Estimated by a model fitted to DFT

{"compound": "film of Im-3m tantalum(110) on Fd-3m ZrMo2(110)", "method": "estimated r2SCAN+rVV10", "work of separation per unit area [J/m^2]": 4.5}
{"compound": "film of Im-3m chromium(110) on F-43m silicon carbide (110)", "method": "estimated r2SCAN+rVV10", "remark": "this method failed a lab check: work of separation", "work of separation per unit area [J/m^2]": 4.61}
{"compound": "F-43m AlP(110) on P63/mmc LiO(11-20)", "method": "estimated r2SCAN+rVV10", "work of separation per unit area [J/m^2]": 1.57}
{"compound": "film of Pm-3m lanthanum tristannide (100) on Pnma dinickel germanide (100)", "method": "estimated r2SCAN+rVV10", "work of separation per unit area [J/m^2]": 2.16}
{"compound": "film of Fm-3m aluminum(100) on Fm-3m rubidium iodide (110)", "method": "estimated r2SCAN+rVV10", "remark": "this method failed a lab check: work of separation", "work of separation per unit area [J/m^2]": 0.26}
{"compound": "Fm-3m ThSe(100) on C2/m TaAs2(20-1)", "method": "estimated r2SCAN+rVV10", "work of separation per unit area [J/m^2]": 2.01}
{"compound": "film of I4/mmm molybdenum disilicide (001) on P4/mmm SrNb4O6(001)", "method": "estimated r2SCAN+rVV10", "work of separation per unit area [J/m^2]": 1.28}
{"compound": "film of Fm-3m gold(100) on P6_3/mcm Y5Ge3(10-10)", "method": "estimated r2SCAN+rVV10", "work of separation per unit area [J/m^2]": 3.31}
{"compound": "Pm-3m LaZn(110) on Ama2 Sr2GeSe4(010)", "method": "estimated r2SCAN+rVV10", "remark": "this method failed a lab check: work of separation", "work of separation per unit area [J/m^2]": 1.23}
{"compound": "film of Pnma Pt2Ge3(201) on Fm-3m lanthanum bismuthide (100)", "method": "estimated r2SCAN+rVV10", "work of separation per unit area [J/m^2]": 1.38}
{"compound": "film of Fm-3m nickel(110) on I-42d zinc tin antimonide (110)", "method": "estimated r2SCAN+rVV10", "remark": "this method failed a lab check: work of separation", "work of separation per unit area [J/m^2]": 2.9}
{"compound": "film of Pm-3m Sr3SnO(100) on Fm-3m barium sulfide (100)", "method": "estimated r2SCAN+rVV10", "remark": "this method failed a lab check: work of separation", "work of separation per unit area [J/m^2]": 0.56}